{"formula": "Na4Zr2TiSi4Ni4O20", "sg": "P-3", "xc": "ML-r2SCAN+U", "vibrational free energy at 200 K [meV atom⁻¹]": 65.2}
{"formula": "NiAs3Te", "sg": "P21/m", "xc": "ML-r2SCAN+rVV10", "imaginary part of the interband dielectric function at 5 eV": 7.63}